Estimates, from a fitted model

ML-estimated Debye temperature Θ_D [K]
SrCu2P2: 337
Ni1.28Co0.72P: 427
CeMgSb2: 221
Hf4.896Si2.848Ru0.128Al0.128: 337
Al2NbZr5: 301
ZnAsH5C2O4: 297
F-43m LuPt4Au: 237
Mg(VSn)6: 384
Mn3.42Sn0.58: 347
Fe0.66Co0.34Bi2S4: 211
Ti3Al0.43Ga0.57: 459
ErNi0.96Sb0.94As0.06: 315
K2SrSn4: 175
MgTa0.4Ru1.6O6: 533
MgRh2As2: 303
I4/mmm CuS2Ni2: 314
AgPbTb: 225
Ti2TeC: 474
Pm-3m Cr15Ir2Se15: 251
TbPS: 362
K3GaAu5: 145
Eu2Hf2O7: 437
Nd0.9Ho0.1: 158
CeSi2Zn: 362